Estimates for ideal, clean interfaces

compound & theory & remark & interfacial work of separation [J m-2] \\
\hline
Fm-3m NaCl(100) on P63/mmc MgMoN2(10-12) & ML-predicted r2SCAN+rVV10 & - & 0.37 \\
Pd$_3$Sn (110) [Pm-3m] with a Nb (110) [Im-3m] overlayer & ML-predicted r2SCAN+rVV10 & - & 4.02 \\
InTaO$_4$ (010) [P2/c] with a Li (110) [Im-3m] overlayer & ML-predicted r2SCAN+rVV10 & this method failed a lab check: work of separation & 2.41 \\
CdSe (10-10) [P6$_3$mc] with a CuAu (101) [P4/mmm] overlayer & ML-predicted r2SCAN+rVV10 & this method failed a lab check: work of separation & 1.01 \\
B-terminated MoB$_2$ (0001) with a Pt$_3$Sn (111) overlayer & ML-predicted r2SCAN+rVV10 & this method has passed no lab check, and failed one on pairs that react & 2.65 \\
Co$_2$FeAl (111) [Fm-3m] with a NbAs$_2$ (20-1) [C2/m] overlayer & ML-predicted r2SCAN+rVV10 & - & 3.09 \\
P-3m1 SrMg2Sb2(0001) on I4/mmm Ca4As2O(101) & ML-predicted r2SCAN+rVV10 & - & 1.13 \\
YVO$_4$ (100) with a Mg (0001) overlayer & ML-predicted r2SCAN+rVV10 & this method failed a lab check: a work of adhesion's change between two substrates & 0.75 \\